ML estimates for materials that may not exist

We ran ML-DFT (r2SCAN) on CaZn2Ga4 (C2/m) and found that its shear modulus is 29.2 GPa. When TlY2BiO7 (P-1) is calculated with ML-DFT (r2SCAN), the static permittivity is 19.9. When the Fe (110)/1L MoSSe (Se side down) junction is calculated with ML-r2SCAN+rVV10, the unrelaxed work of separation is 1.38 J/m². We ran ML-DFT (r2SCAN) on the point defect V_Ir× in Zr8Ir4CN (Pmmm, no. 47) (Ir-rich) and found that its defect formation energy is 2.81 eV. When U4Se3SO20 (P-1, no. 2) is calculated with ML-r2SCAN+rVV10, the hole mass is 10.2 m_e. We ran ML-DFT (r2SCAN) on Sc4PdAl3 (P4/mmm) and found that its shear modulus is 42.1 GPa. We ran ML-DFT (r2SCAN) on the (101) face of Na4VO4(OH) (Pnma, no. 62) and found that its ionization energy is 5.01 eV. We ran ML-r2SCAN+rVV10 on AmIn3Br3ClO4 (P4/nmm, no. 129) (remark: without LO-TO splitting) and found that its top optical phonon is 607 cm-1. We ran ML-r2SCAN+rVV10 on monolayer BiOBr on TaS2 and found that its unrelaxed work of separation is 0.23 J/m². We ran ML-DFT (r2SCAN) on Zr3Al deposited on amorphous Al2O3, with 4.5 interfacial O atoms per nm² (remark: a learned potential made the glass; this method failed a lab check) and found that its effective work function is 3.69 eV. We ran ML-DFT (r2SCAN) on FeBeSi (Fdd2, no. 43) and found that its shear modulus is 169 GPa. We ran ML-DFT (r2SCAN) on a CrMn2Pt(312) slab (I4/mmm, no. 139) and found that its surface energy is 1.90 J/m2. We ran ML-r2SCAN+rVV10 with HSE06 band edges on the MoSi2 (110)/1L BiOI junction (remark: this method failed a lab check) and found that its electron barrier is -0.61 eV. When GaAlGe2TeSe (R3m, no. 160) is calculated with ML-r2SCAN+rVV10, the bulk modulus is 35.3 GPa. When a Ni2SiS4(211) slab (Fd-3m, no. 227) is calculated with ML-DFT (r2SCAN), the ionization energy is 5.69 eV. We ran ML-DFT (r2SCAN) on the (001) surface of Zr8SeS7O8 (P4/nmm) and found that its ionization energy is 6.45 eV. We ran ML-DD-RSH-CAM on the point defect N_Se in Cd2Zn2Te3Se (C2, no. 5) (remark: further charges may be stable) and found that its transition level above valence band (0/-1) is 0.06 eV. We ran ML-r2SCAN+rVV10 on P213 RhSi(100) on P21/c Ca3WO6(001) (remark: this method failed a lab check) and found that its work of separation is 1.47 J/m². When a LiMgAlSe3(11-2) slab (Cc, no. 9) is calculated with ML-r2SCAN+rVV10, the ionization energy is 6.21 eV. We ran ML-DFT (r2SCAN) on CaHfNi2 (P4/mmm) and found that its bulk modulus is 84 GPa. When the tetragonal Ir3Si (001)/CaGa2Te4 (100) (I-4) interface is calculated with ML-r2SCAN+rVV10 with HSE06 band edges (remark: this method failed a lab check), the electron barrier is 1.23 eV. We ran ML-r2SCAN+U on an AcAsO4(101) slab (C2/c, no. 15) (from the bulk band edges) and found that its ionization energy is 7.27 eV. We ran an ML model of a dielectric-dependent hybrid with spin–orbit coupling on KNb0.25Sb0.75O3/LaScO3 on KTaO3(001) (remark: this method failed a lab check) and found that its hole barrier from the first layer into the second is -0.55 eV. We ran ML-r2SCAN with HSE06's shift on amorphous Al65Ti35 oxide (remark: a learned potential made the glass; this method failed a lab check) and found that its predicted Tauc gap is 4.28 eV. When Nb3Al2GeRh15 (P4mm) is calculated with ML-DFT (r2SCAN), the plasma frequency is 3.88 eV. We ran ML-r2SCAN+rVV10 with HSE06 band edges on the point defect F_Te in Cd4Te3Se (P-43m, no. 215) (at the defect's most favorable μ limit) (remark: further charges may be stable) and found that its formation energy with Fermi level in mid gap is 1.13 eV. When the Ag (110)/1L MoSi2N4 junction is calculated with ML-r2SCAN+rVV10 with HSE06 band edges (remark: this method failed a lab check), the electron barrier is 0.03 eV. When the (1-11) surface of Na16Zn8Al16Te37S2 (P1) is calculated with ML-DFT (r2SCAN), the surface energy is 0.33 J/m2. When Pt(001) on HfN(001) (rock salt structure) is calculated with ML-r2SCAN+rVV10 (remark: this method failed a lab check), the work of separation is 4.62 J/m². When F-43m AlAs(110) on P-3m1 SrMg2Sb2(0001) is calculated with ML-r2SCAN+rVV10 with HSE06 band edges, the valence offset (film less substrate) is -0.60 eV. When Ag3WAsSe3 (R3m, no. 160) is calculated with ML-r2SCAN+rVV10, the bulk modulus is 27.6 GPa. We ran ML-DFT (r2SCAN) on a Na2PdTeSe4(001) slab (I4/mcm, no. 140) and found that its ionization energy is 4.70 eV.